Estimated by a model fitted to DFT

{"compound": "Cu2O", "space_group": "Pn-3m", "system": "Zn_i carrying total charge 0, cuprite", "method": "estimated HSE06", "long-range migration barrier [eV]": 0.3}
{"compound": "β-Si3N4", "space_group": "P63/m", "system": "Sn on Si's site next to interstitial Fe", "method": "ML-predicted HSE06", "charge-conserving binding energy for Sn_Si(0) + Fe_i(+1) → Sn_Si–Fe_i(+1) [eV]": 0.22}
{"compound": "tetragonal SrTiO3", "space_group": "I4/mcm", "system": "Cu occupying one Sr site and substitutional B on the Ti site side by side", "method": "ML-HSE06", "binding energy associated with B_Ti(0) + Cu_Sr(0) → B_Ti–Cu_Sr(0) [eV]": 0.48}
{"compound": "3C-SiC", "system": "-1 state of P atom at an interstitial site", "method": "ML-predicted r2SCAN", "diffusion barrier [eV]": 1.57}
{"compound": "crystalline InGaZnO4, with Ga and Zn ordered in rows", "system": "one Mn atom in place of a host Ga atom as a nearest neighbour of Ge at a site normally held by Zn", "method": "estimated HSE06", "remark": "shallow levels aren't counted", "+3/+2 thermodynamic level (from VBM) [eV]": 0.46}
{"compound": "diamond", "system": "complex of oxygen replacing a carbon atom and a potassium interstitial", "method": "estimated HSE06", "binding energy (positive if they attract) (O_C(-1) + K_i(+1) → O_C–K_i(0)) [eV]": 3.43}
{"compound": "beta-gallium(III) oxide", "system": "vanadium in an interstitial position next to a Be atom occupying a Ga lattice site", "method": "surrogate HSE06", "binding energy (positive if they attract) (Be_Ga(-1) + vanadium_i(+3) → Be_Ga–vanadium_i(+2)) [eV]": 2.33}
{"compound": "bixbyite In2O3", "space_group": "Ia-3", "system": "C on the O sublattice adjacent to Ta occupying one In site", "method": "surrogate HSE06", "binding energy at E_F = the conduction band's bottom [eV]": 0.74}